Surrogate-model predictions

With surrogate r²SCAN, we obtain for diffusion of hafnium-site cadmium via hafnium vacancies in HfO2 (P21/c) (monoclinic, 6- charge state) a migration barrier of 2.44 eV.

Calculations on the vacancy-germanium pair (V_O–Ge_Al) in theta-Al2O3 with ML-estimated HSE06 yield an E_b (positive = bound) for neutral pair from neutral constituents of 1.91 eV.